Compound & Symmetry & Case & Method & Remark & Result \\
\hline
orthorhombic ordered Sn0.5Ge0.5O2 & Cmmm, #65 & substitutional Al on the Sn site (AlSn) & ML-r2SCAN with HSE06 band edges & further charges may be stable & transition level above valence band (0/-1) 1.03 eV \\
orthorhombic CaLa4Bi5 & Cmm2, #35 & - & ML-r2SCAN+rVV10 & - & bulk modulus 47.8 GPa \\
Cu3Au(111) on W2C(101) (ζ-Fe2N structure) & - & - & ML-r2SCAN+rVV10 & this method failed a lab check & work of separation 3.22 J/m² \\
tetragonal Ca2NiIrN2(001) surface & P4_2/mnm, #136 & - & ML-DFT-r2SCAN & - & surface energy 1.35 J/m² \\
trigonal Mg2Sn(10-10) surface & P-3m1, #164 & - & ML-r2SCAN+rVV10 & - & work function 3.43 eV \\
tetragonal LaYP2O8(100) surface & I-4m2, #119 & from the bulk band edges & ML-DFT-HSE06 & - & ionization potential 8.60 eV \\
Sc8Pd2Pt & C2/m & - & ML-DFT-r2SCAN & - & predicted band gap 0.00 eV \\
rhombohedral TlCeSe3 & R-3, #148 & - & ML-r2SCAN+rVV10 & - & energy of formation -1.12 eV per atom \\
monoclinic Na2Al2SnS6(001) surface & C2/m, #12 & - & ML-r2SCAN+rVV10 & - & ionization potential 3.33 eV \\
Ca2ZnP2 & P21/c & Ca on P's site, in the growth that favours it most & ML-r2SCAN+rVV10 with HSE06 band edges & further charges may be stable & formation energy with Fermi level in mid gap 3.35 eV \\
TiCu/ZnSe(001) & - & - & ML-r2SCAN with HSE06 band edges & this method failed a lab check & electron barrier 0.94 eV \\
AgPd2IrSe4 & I-42m & - & ML-DFT-HSE06 & - & predicted band gap 0.00 eV \\
orthorhombic Cu2FeGeSe2S2 & Fmm2, #42 & H interstitial (H(i)), defect formation energy minimized over growth conditions & ML-r2SCAN with HSE06 band edges & further charges may be stable & formation energy with Fermi level in mid gap 1.65 eV \\
trigonal Tl2Mo3F12 & P-3m1, #164 & - & ML-r2SCAN+U and HSE06 & - & static permittivity 11.1 \\
orthorhombic Ca3Lu2Ge5 & Pbcm, #57 & germanium–calcium anti-site defect pair, charge: 0 & ML-DFT-r2SCAN & - & energy to exchange two nearby atoms 3.11 eV \\
crystalline Ta3ZrC4–a-Al2O3 interface, with 4.5 interfacial O atoms per nm² & - & - & ML-DFT-r2SCAN & a learned potential made the glass; this method failed a lab check & effective work function 4.00 eV \\
orthorhombic Au4Cu5Ge & Pmmn, #59 & - & ML-DFT-r2SCAN & - & predicted band gap 0.00 eV \\
Pm-3n V3Sb(100) on I-42m Zr3GeO8(001) & - & - & ML-r2SCAN+rVV10 & this method failed a lab check & work of separation 2.68 J/m² \\
rhombohedral NiSi64 & R-3m, #166 & - & ML-DFT-r2SCAN & - & shear modulus 66 GPa \\
trigonal In3SbS6(11-20) surface & P-31c, #163 & - & ML-r2SCAN+rVV10 & - & ionization potential 5.87 eV \\
orthorhombic RbO2 & Cccm, #66 & - & ML-DFT-r2SCAN & without LO-TO splitting & top optical phonon 1160 cm⁻¹ \\
Ba2NaCuTe2F2 & P21/c & - & ML-DFT-r2SCAN & - & hole mass 0.97 m_e \\
tetragonal Tm3Hf7Zr21MnC16 & I4/mmm, #139 & - & ML-DFT-PBEsol & - & resistivity at 300 K 66 μΩ cm \\
Cs8Co3MnW2Re2N14 & P1 & - & ML-DFT-r2SCAN & - & mean electron mass 4.8 electron masses \\